Machine-learning estimates, not calculations

Formula & Theory & Remark & Work per unit area to separate the interface into two free surfaces [J/m2] \\
\hline
P6$_{3}$/mmc Ti (0001) on P$\bar{3}$m1 MgBr$_{2}$ (0001) & ML-estimated r2SCAN+rVV10 & this method failed a lab check: work of separation & 0.3 \\
Pm-3m Cu3Au(100) on P6/mmm ZrB2(11-20) & ML-estimated r2SCAN+rVV10 & - & 4.3 \\
P63/mmc Ti2GaC(0001) on P63/mmc NiAs(10-11) & ML-estimated r2SCAN+rVV10 & - & 4.5 \\
Fm-3m NiSi2(110) on P6/mmm YB2(10-11) & ML-estimated r2SCAN+rVV10 & - & 2.5 \\
P-3m1 MgCl2(0001) on P42/nmc ZrO2(001) & ML-estimated r2SCAN+rVV10 & - & 0.2 \\
I41/amd WB(001) on P4132 Nb3Al2C(100) & ML-estimated r2SCAN+rVV10 & - & 4.2 \\
P6$_{3}$/mmc Ta$_{4}$AlC$_{3}$ (0001) on Pnma BaCO$_{3}$ (100) & ML-estimated r2SCAN+rVV10 & this method failed a lab check: work of separation & 1.2 \\
Pm$\bar{3}$m TaIr$_{3}$ (100) on Pm$\bar{3}$m TiRu (100) & ML-estimated r2SCAN+rVV10 & - & 6 \\